Estimates, from a fitted model

# ML-estimated static dielectric constant; ML-estimated ε_∞
SrTmNO: 36, 5.4
Ba4Cu2P2C2O7: 11, 3.99
Ba1.96Sr0.04InNbLa0.036O6.054: 30, 4.52
Ba2TbNb0.9Ta0.1Ce0.018O6.036: 41, 4.48
Ti0.0625Ru0.1875Zr0.25Hf0.25Sn0.25O2: 24, 4.97
RbCu2O2: 9, 4.65
KNaH4S2N2O6: 5.6, 2.30
Pr2AlNbO7: 24, 4.46
Co3SO6: 8, 3.35
Ba1.92Nd0.04Ce0.04MgGe1.75Si0.25O7: 9, 2.88
KHoP4O12: 6.4, 2.54
Al3GaAsP3: 10, 8.0
Zn2O3: 10, 3.93
ErClO3 (P6_3cm, #185): 9, 2.99
Ba5Dy8Cd4O21: 19, 4.14
SrTl2S4: 19, 6.6